Output of a DFT surrogate for materials that may not exist (not calculations).

Crystal & Symmetry & System & Theory & Remark & Result \\
\hline
Au9Fe3GaZn2Nb6 & C2/m, No. 12 & - & ML-r2SCAN & - & crystallographic density Dx 13.0 g/cm³ \\
ZnC4N2F18As2 & P2_1/c, No. 14 & - & ML-r²SCAN+rVV10 & - & AU 1.16 \\
PdAuTi & Cmcm, No. 63 & - & ML-r2SCAN & - & √⟨v_F²⟩ 4.05 ×10⁵ m/s \\
RbBBr4 & Cmcm, No. 63 & - & ML-r²SCAN + spin-orbit coupling & - & CB spin splitting 0.0 meV \\
Ir3CoLa4S12 & Pm, No. 6 & - & ML-r²SCAN+U & - & density of states at the Fermi energy 0.176 per eV per atom \\
Pt6CoTi5 & Immm, No. 71 & - & ML-r2SCAN & - & Fermi-level spin polarization -2 % \\
Cd2CaAcSb4 & I4mm, No. 107 & - & ML-r²SCAN+rVV10 & - & modulus of elasticity in tension 69 GPa \\
YO3H3 & R-3, No. 148 & - & ML-r²SCAN + spin-orbit coupling & - & spin splitting of the valence band 0.00 meV \\
Mo8N5 & P-4m2 & - & ML-r2SCAN & - & E_coh 5.65 eV/atom \\
TlLa2IO8 & R3 & - & ML-HSE06 & - & predicted band gap including spin-orbit coupling 3.12 eV \\
V4SbS8 & F-43m, No. 216 & neutral vanadium vacancy defect (Va_V), V-rich regime & ML-r2SCAN & - & unrelaxed formation energy E_f 4.38 eV \\
Nb2Ca4O9 & P6_3/m, No. 176 & - & ML-r²SCAN shifted to the HSE06 gap & - & direct-transition absorption onset at α = 10 × 10⁴ cm⁻¹ 5.84 eV \\
CaGe3Se4 & Pm, No. 6 & - & ML-r2SCAN & - & r²SCAN energy gap without spin-orbit interaction 0.66 eV \\
LaZn3BAs & Cmcm & - & ML-r2SCAN & - & largest principal value of ωp 4.91 eV \\
Pt3Y2Te5 & Cmc2_1, No. 36 & - & ML-r2SCAN & - & quasi-static Q_LSPR (−ε1/ε2) at 633 nm 0.00 \\
Sm2OSeF2 & P6_3/m, No. 176 & - & ML-r²SCAN+U+rVV10 & 4f moments left out & magnetic moment per atom 0.000 μB/atom \\
MgAu3Ca2 & Cm, No. 8 & - & ML-r2SCAN & - & vm 1.75 km/s \\
VSnO4 & C2/m, No. 12 & - & ML-r²SCAN+U & - & predicted min. direct gap 1.17 eV \\
Pd2Hg6CoGa3S12 & Pmn2_1, No. 31 & temperature: 300 K & ML-r2SCAN & - & lattice thermal diffusivity (D_lat) 0.349 mm²/s \\
CuSe & R-3m, No. 166 & - & ML-r²SCAN+D4 & - & density of states at the Fermi energy 0.62 per eV per atom \\
VRa2O3F & P2_1/c, No. 14 & - & ML-r²SCAN+U & - & magnetic moment per atom 0.001 μB/atom \\
ZnCa2O3 & C2/c, No. 15 & native Zn interstitial (Zn_i) & ML-r²SCAN, against HSE06's band edges & - & deepest defect level measured from the nearest band edge 1.25 eV \\
GaMg2CsSe4 & I-42m, No. 121 & - & ML-r²SCAN+rVV10 and r²SCAN & - & 66 component of the elastic stiffness tensor in Voigt notation 20.1 GPa \\
Sr3AsN & P6_3/mmc, No. 194 & - & ML-r²SCAN and r²SCAN+rVV10 & - & frequency of the highest polar LO mode 494 cm-1 \\